ML-r2SCAN+rVV10 gives Al<sub>5</sub>In<sub>5</sub>S<sub>6</sub>Se<sub>4</sub> (P2<sub>1</sub>/m) a cohesive energy per atom of 3.98 eV/atom.

ML-r2SCAN+rVV10 predicts that AsPd<sub>4</sub>SSc<sub>5</sub>Te<sub>3</sub> (P1) has a cohesive energy per atom of 4.99 eV/atom.